rhombohedral Al$_3$Cu$_2$B$_5$O$_{13}$ (space group R3, rhombohedral) / ML-r2SCAN / static k value 7
K6Np2CuMoO11 (space group P-1) / ML-r2SCAN / ΔH$_f$ -2.3 eV per atom
MgCd3Te4 (space group I-42m), interstitial H, in the growth that favours it most / ML-r²SCAN+rVV10 with HSE06 band edges (remark: further charges may be stable) / ΔH$_f$ (E$_F$ = E$_{VBM}$ + E$_g$/2) 2.0 eV
(0001) trigonal TaMo$_2$C$_2$ surface (space group P$\bar{3}$m1, trigonal) / ML-r2SCAN / γ$_{surf}$ 2.6 J m⁻²
monoclinic Ca$_3$SbAs (space group P2$_1$/c, monoclinic) / ML-r²SCAN+rVV10 / hole effective mass 0.8 m_0
KBa2Ca2F9 (space group P-421c) / ML-HSE06 / estimated electronic band gap 8.8 eV
amorphous Hf75Zr14La11 oxynitride with 59% N / ML-r²SCAN with HSE06's shift (remark: a learned potential made the glass; this method failed a lab check) / estimated Tauc-plot optical bandgap 3.0 eV
monoclinic Sr$_2$CaSnS$_4$ (space group P2/m, monoclinic), interchange of one Sr atom and one Sn atom, charge: 0 / ML-r²SCAN+rVV10 / formation energy of a close antisite pair -0.3 eV
SrHfGe3O9 (space group P-1) / ML-r2SCAN / static k value 11
LiPaPd6 (space group P4/mmm) / ML-r2SCAN / estimated electronic band gap 0.0 eV
orthorhombic C$_{10}$H$_8$N$_2$S$_2$ (space group C222$_1$, orthorhombic) / ML-r²SCAN+rVV10 / hole effective mass 6 m_0
tetragonal Mg$_2$Zn$_7$InFe$_2$SnPt$_7$ (space group P4mm, tetragonal) / ML-r2SCAN / ΔH$_f$ -0.5 eV per atom
orthorhombic Sr2ScAlS5 (space group Cmc21) / ML-r²SCAN+rVV10 (remark: without LO-TO splitting) / highest optical phonon frequency at Γ 518 cm-1
ScSi2 (space group P213) / ML-r2SCAN / orientation-averaged linear expansion coefficient α(300 K) 13 ppm/°C
triclinic CaMgP$_2$O$_7$ (space group P$\bar{1}$, triclinic), interstitial O / ML-r²SCAN with HSE06 band edges (remark: further charges may be stable) / acceptor ionization energy (0/-) 2.7 eV
AgCdSbSe4 (space group I-4), Cd vacancy, in the growth that favours it most / ML-r²SCAN with HSE06 band edges (remark: further charges may be stable) / ΔH$_f$ (E$_F$ = E$_{VBM}$ + E$_g$/2) 1.2 eV